Surrogate-model predictions

{"compound": "4H-SiC", "system": "B on the C site next to an extra, interstitial N atom", "method": "estimated HSE06", "complex binding energy for total charge +2 [eV]": 3.44}
{"compound": "α-Al2O3", "space_group": "R-3c", "system": "Hf_Al-Cu_i complex", "method": "estimated HSE06", "charge-conserving binding energy for Hf_Al(+1) + Cu_i(+3) → Hf_Al–Cu_i(+4) [eV]": -1.12}
{"compound": "hexagonal GaN", "system": "Ca_Ga-N_i pair", "method": "surrogate HSE06", "remark": "shallow levels aren't counted", "+2/+1 level relative to the VBM [eV]": 0.87}
{"compound": "HfO2", "space_group": "Pca21", "system": "nearest-neighbour pair of Sr occupying one Hf site and Mn at an interstitial site", "method": "ML-estimated HSE06", "energy released by the reaction Sr_Hf(-2) + Mn_i(+3) → Sr_Hf–Mn_i(+1) [eV]": 1.63}